YRbTe<sub>2</sub> [R-3m, #166] | ML-r2SCAN shifted to the HSE06 gap with spin–orbit coupling | index of refraction at 589 nm for light polarized perpendicular to the c-axis: 2.85
TbScMgO<sub>4</sub> [R3m, #160] | ML-r2SCAN shifted to the HSE06 gap | index of refraction at 589 nm for light polarized perpendicular to the c-axis: 1.91
BTiSbO<sub>6</sub> [P-31c, #163] | ML-r2SCAN shifted to the HSE06 gap | index of refraction at 589 nm for light polarized perpendicular to the c-axis: 2.20
TaRb<sub>2</sub>I<sub>5</sub>O [I4mm, #107] | ML-r2SCAN+rVV10 shifted to the HSE06 gap | index of refraction at 589 nm for light polarized perpendicular to the c-axis: 2.55
SmNaS<sub>2</sub> [R-3m, #166] | ML-r2SCAN+rVV10 shifted to the HSE06 gap | index of refraction at 589 nm for light polarized perpendicular to the c-axis: 2.40
AlBaP [P3m1, #156] | ML-r2SCAN+rVV10 shifted to the HSE06 gap | index of refraction at 589 nm for light polarized perpendicular to the c-axis: 3.43
OsRb<sub>4</sub>H<sub>6</sub> [R-3c, #167] | ML-r2SCAN shifted to the HSE06 gap | index of refraction at 589 nm for light polarized perpendicular to the c-axis: 1.87
Na<sub>2</sub>GeO<sub>6</sub>H<sub>6</sub> [R-3, #148] | ML-r2SCAN+rVV10 shifted to the HSE06 gap | index of refraction at 589 nm for light polarized perpendicular to the c-axis: 1.59